Estimates for ideal, clean interfaces

cubic BaO(100)/rutile CoF₂(100) / surrogate r2SCAN+rVV10 / interfacial work of separation 0.55 J/m²
rhombohedral B₆As(101̄1)/orthorhombic BaCu₂Se₂(001) / surrogate r2SCAN+rVV10 / interfacial work of separation 1.98 J/m²
β-Mo₂N(001)/cubic BaSe(100) / surrogate r2SCAN+rVV10 (remark: this method failed a lab check: work of separation) / interfacial work of separation 0.84 J/m²
orthorhombic Fe₃C(010)/hexagonal LaZn₅(112̄1) / surrogate r2SCAN+rVV10 / interfacial work of separation 3.23 J/m²
Pnma Co2Si(100) on Pm-3m MgAu(100) / surrogate r2SCAN+rVV10 / interfacial work of separation 3.31 J/m²
cubic K₂PdCl₆(111)/orthorhombic P(010) / surrogate r2SCAN+rVV10 / interfacial work of separation 0.28 J/m²
R-3m LiPb(11-20) on P-4m2 CdZnTe2(100) [zincblende (110)] / surrogate r2SCAN+rVV10 (remark: this method failed a lab check: work of separation) / interfacial work of separation 0.59 J/m²
Re(0001) coating on O-terminated PdCoO₂(0001) (delafossite type) / surrogate r2SCAN+rVV10 (remark: this method has passed no lab check, and failed one on pairs that react) / interfacial work of separation 3.86 J/m²
hexagonal YGa₂(112̄0)/antifluorite Li₂O(111) / surrogate r2SCAN+rVV10 (remark: this method failed a lab check: work of separation) / interfacial work of separation 0.69 J/m²
cubic MgAu(111)/monoclinic PbTi₃O₇(001) / surrogate r2SCAN+rVV10 (remark: this method failed a lab check: work of separation) / interfacial work of separation 1.46 J/m²
Pm-3m YbIn(100) on R-3m Bi(0001) / surrogate r2SCAN+rVV10 / interfacial work of separation 1.24 J/m²
cubic CuI(100)/cubic ScF₃(110) / surrogate r2SCAN+rVV10 / interfacial work of separation 0.42 J/m²
P6322 Ni3N(0001) on I4/mmm In(101) / surrogate r2SCAN+rVV10 / interfacial work of separation 2.85 J/m²
monoclinic SrNb₂O₆(101)/tetragonal CuInSe₂(101) / surrogate r2SCAN+rVV10 / interfacial work of separation 0.71 J/m²
Cmcm NiB(111) on Ia-3 La2O3(110) / surrogate r2SCAN+rVV10 (remark: this method failed a lab check: work of separation) / interfacial work of separation 0.88 J/m²
B2 VTc(100)/bcc Ra(110) / surrogate r2SCAN+rVV10 / interfacial work of separation 1.81 J/m²
Sb(0001) on C(0001) (graphite structure) / surrogate r2SCAN+rVV10 (remark: this method failed its lab check) / interfacial work of separation 0.25 J/m²
orthorhombic InGaN₂(010) [wurtzite (10-10)]/rock-salt LiF(100) / surrogate r2SCAN+rVV10 / interfacial work of separation 0.74 J/m²
WC-type ZrTe(112̄0)/cubic Rb₂O(110) / surrogate r2SCAN+rVV10 (remark: this method failed a lab check: work of separation) / interfacial work of separation 1.52 J/m²
tetragonal CoPt(001)/tetragonal CdGeAs₂(110) / surrogate r2SCAN+rVV10 (remark: this method failed a lab check: work of separation) / interfacial work of separation 2.87 J/m²
I4/mmm Hf3Te2(001) on Pnma CuSbS2(001) / surrogate r2SCAN+rVV10 (remark: this method failed a lab check: work of separation) / interfacial work of separation 0.37 J/m²
Im-3m W(110) on I-42d MgGeP2(110) / surrogate r2SCAN+rVV10 (remark: this method failed a lab check: work of separation) / interfacial work of separation 3.04 J/m²
orthorhombic Mo₂C(101)/hexagonal K₃Sb(101̄0) / surrogate r2SCAN+rVV10 (remark: this method failed a lab check: work of separation) / interfacial work of separation 1.19 J/m²
bcc Ta(110)/tetragonal MoO₂(101) / surrogate r2SCAN+rVV10 / interfacial work of separation 4.06 J/m²
CsCl-type NdCd(100)/cubic LaRh₂(111) / surrogate r2SCAN+rVV10 / interfacial work of separation 2.85 J/m²
hexagonal Ti(0001)/cubic ScAl₃(111) / surrogate r2SCAN+rVV10 / interfacial work of separation 3.8 J/m²
monoclinic NbSe₃(101̄)/bcc Mo(110) / surrogate r2SCAN+rVV10 / interfacial work of separation 1.84 J/m²
fcc Rh(111)/cubic Rb₂O(110) / surrogate r2SCAN+rVV10 (remark: this method failed a lab check: work of separation) / interfacial work of separation 1.11 J/m²
hexagonal Hf(101̄0)/4H-CdBr₂(0001) / surrogate r2SCAN+rVV10 (remark: this method failed a lab check: work of separation) / interfacial work of separation 0.73 J/m²
hexagonal Pr(0001)/SiC(111)B [F4̄3m] / surrogate r2SCAN+rVV10 (remark: this method failed a lab check: work of separation) / interfacial work of separation 3.86 J/m²
α-Ti₂Se(110)/monoclinic Pt₅Se₄(001) / surrogate r2SCAN+rVV10 / interfacial work of separation 3.06 J/m²
I4/mcm Hf2Ge(112) on Fd-3m SrPd2(111) / surrogate r2SCAN+rVV10 / interfacial work of separation 3.06 J/m²